Approximate values: calculated results with some random noise added.

Within the approximate HSE06 approximation, the partition energy in Si0.5Ge0.5 relative to Si for lead substituted for germanium or silicon at the interface of Si0.5Ge0.5 grown on Si(110) (at a coverage of 1.19 × 10¹⁴ atoms cm⁻²) (remark: the alloy is an ordered stand-in) takes the value about 0.0 eV.
Here the association energy for neutral pair from neutral constituents (isolated defects minus complex) for the Al-Li pair (Al_Ga–Li_i) in beta-Ga2O3 (C2/m, no. 12) is given by approximate HSE06 as about 0.3 eV.
Approximate r2SCAN+rVV10 with HSE06 band edges | SnS on PtTe2 (remark: this method failed a lab check: barrier for holes) | VBO (PtTe2 relative to SnS) | about 0.2 eV
For the La-H pair (La_Zr–H_i) in ordered Hf0.5Zr0.5O2 (Pc, no. 7, alloy with ordered site occupancy), we find the approximate HSE06 association energy for EF = Ev + Eg/2 (isolated defects minus complex) to be about 0.3 eV.
Q: What is the approximate HSE06 association energy for (C_B-S_N)⁰ formed from C_B⁻ + S_N⁺ (isolated defects minus complex) for the C-S pair (C_B–S_N) in c-BN (remark: C_B–S_N(0) can rearrange into a lower defect; C_B–S_N can rearrange into a lower defect)? A: 1.57 eV.
As for the C-F pair (C_i–F_i) in 4H-SiC (remark: the host may rearrange around C_i–F_i(+1); the host may rearrange around C_i–F_i(0)), the charge-state transition level (0/+) referenced to the VBM with approximate HSE06 comes out at about 1.6 eV.
This section concerns InGaN2(100) [Pmc2_1] [wurtzite (11-20)] with a RbF(100) [Fm-3m] overlayer, whose CBO (RbF relative to InGaN2) in approximate r2SCAN+rVV10 with HSE06 band edges is about 1.3 eV.
Here the Ec − EF at the interface for an Er3Si5 contact to Si(111), with Li segregation (remark: this method failed its lab check; 4f levels left out) is given by approximate r2SCAN with HSE06 band edges as about 0.39 eV.
Applied to a LaSn3 contact to AlGaAs2(110) (remark: this method failed its lab check), approximate r2SCAN with HSE06 band edges gives the Ec − EF at the interface as 1.15 eV.
The short answer is that the approximate r2SCAN bulk-to-interface segregation energy ΔE_seg (Al0.25Ga0.75N bulk reference) for beryllium substituted for aluminum or gallium at the interface between Al0.25Ga0.75N and the GaN(0001) substrate (at a coverage of 2.85 × 10¹⁴ atoms cm⁻²) is 0.00 eV.
Approximate HSE06 bulk-to-interface segregation energy ΔE_seg (Si0.5Ge0.5 bulk reference) for interstitial Cl at the Si0.5Ge0.5/Si(001) interface (at a coverage of 1.69 × 10¹⁴ atoms cm⁻²) (remark: the alloy is an ordered stand-in): about 0.0 eV.
The CBO (GaSb relative to GaAs0.1875Sb0.8125) obtained with approximate HSE06 + SOC for the junction between GaAs0.1875Sb0.8125 and GaSb (substrate: GaAs0.1875Sb0.8125(110)) is 0.51 eV.
We consider interfacial Ga-site Cd in the InAs/GaSb(001) heterostructure (at a coverage of 1.33 × 10¹⁴ atoms cm⁻²), for which the approximate HSE06 bulk-to-interface segregation energy ΔE_seg (GaSb bulk reference) is about -0.04 eV.
Method: approximate r2SCAN (VASP, unrelaxed, cutoff ev: 500, datasets: semicore); property: electron Schottky barrier shift ΔφBn; structure: silicon contacted by amorphous Ti0.50Si0.50 (wide sample 9) with the Si atom at site 5 of plane 1 (first neighbours: 2 Ti, 3 Si) replaced by Ga; value: -0.04 eV.
In approximate r2SCAN with HSE06 band edges, the EF − Ev at the interface associated with a ZrC contact to GaAs(001) (remark: this method failed a lab check: a barrier's change between two contacts on one III–V crystal; this method failed a lab check: a barrier's change between two nitrides or other such compounds on Si or Ge) is about 1.0 eV.
For the Ti-vacancy pair (Ti_Si–V_N) in β-Si3N4, the association energy for (Ti_Si-V_N)³⁺ formed from Ti_Si⁰ + V_N³⁺ (isolated defects minus complex) expected from approximate PBE0 is about 0.7 eV.
If approximate r2SCAN+rVV10 with HSE06 band edges is used for Bi2Te3(0001) [R-3m] with a PbCl2(001) [Pnma] overlayer, the resulting VBO (PbCl2 relative to Bi2Te3) is -1.7 eV.
The entry for the NbSe2–phosphorene monolayer interface records the approximate r2SCAN+rVV10 unrelaxed work of separation W_sep as 0.3 J/m².
